Estimated by a model fitted to DFT

Within ML-r²SCAN+rVV10, CuS(0001) on Pt(110) is found to have a work of separation of 2.45 J/m².

Within ML-r²SCAN+rVV10, Ru(0001) deposited on ruthenium diboride-type RuB2(210) (remark: this method has passed no lab check, and failed one on pairs that react) is found to have a work of separation of 4.26 J/m².

Immm V3B4(001) on R-3m Ti5Al2C3(0001) was studied in ML-r²SCAN+rVV10, where its work of separation equals 4.31 J/m².

Mo2C(010) on Ni3Sn4(100) was studied in ML-r²SCAN+rVV10, where its work of separation equals 3.66 J/m².

Ag(111) on SnWO4(010) was studied in ML-r²SCAN+rVV10 (remark: this method failed a lab check: work of separation), where its work of separation equals 0.62 J/m².

Mg(0001) on Nb3Sn(111) was studied in ML-r²SCAN+rVV10, where its work of separation equals 2 J/m².

Ag(100) on Cs2HgO2(001) was studied in ML-r²SCAN+rVV10 (remark: this method failed a lab check: work of separation), where its work of separation equals 0.36 J/m².

Within ML-r²SCAN+rVV10, P4/mmm TaRu(101) on Pnma LaCrO3(001) (remark: this method failed a lab check: work of separation) is found to have a work of separation of 3.57 J/m².

Within ML-r²SCAN+rVV10, Pm-3m NbO(100) on Pm-3m SmRh(111) is found to have a work of separation of 3.54 J/m².

P63/mmc Co(0001) on P4mm BaTiO3(100) was studied in ML-r²SCAN+rVV10 (remark: this method failed a lab check: work of separation), where its work of separation equals 1.66 J/m².

ZrC(100) on Ir3Ge7(100) was studied in ML-r²SCAN+rVV10, where its work of separation equals 2.22 J/m².

MgAg(110) on MoC(10-10) was studied in ML-r²SCAN+rVV10, where its work of separation equals 2.67 J/m².

Y(0001) deposited on SiO2(110) (rutile type) was studied in ML-r²SCAN+rVV10 (remark: this method failed a lab check: a work of adhesion's change between two substrates), where its work of separation equals 2.08 J/m².

Within ML-r²SCAN+rVV10, Cr(110) on BeTe(110) (remark: this method failed a lab check: work of separation) is found to have a work of separation of 1.86 J/m².

Within ML-r²SCAN+rVV10, La(001) deposited on rock salt-type TiC(001) (remark: this method has passed no lab check, and failed one on pairs that react) is found to have a work of separation of 2.17 J/m².

Within ML-r²SCAN+rVV10, Al(100) on ZrNi3(10-10) is found to have a work of separation of 4.01 J/m².

Within ML-r²SCAN+rVV10, Au(100) on OsP2(101) (remark: this method failed a lab check: work of separation) is found to have a work of separation of 2.29 J/m².

MoSi2(110) on CaAg(010) was studied in ML-r²SCAN+rVV10, where its work of separation equals 2.03 J/m².

Ba3In2O6(001) on UO3(100) was studied in ML-r²SCAN+rVV10, where its work of separation equals 1.23 J/m².

RuAl(110) on CuAl2(110) was studied in ML-r²SCAN+rVV10, where its work of separation equals 3.82 J/m².

TaAs2(20-1) on Na2Te(111) was studied in ML-r²SCAN+rVV10 (remark: this method failed a lab check: work of separation), where its work of separation equals 0.43 J/m².

NiTe2(0001) on CoSn(0001) was studied in ML-r²SCAN+rVV10, where its work of separation equals 1.75 J/m².

Within ML-r²SCAN+rVV10, Ru(10-10) on CaI2(0001) (remark: this method failed a lab check: work of separation) is found to have a work of separation of 0.51 J/m².

Within ML-r²SCAN+rVV10, RuGa2(111) on BaMg2Sb2(10-11) is found to have a work of separation of 1.35 J/m².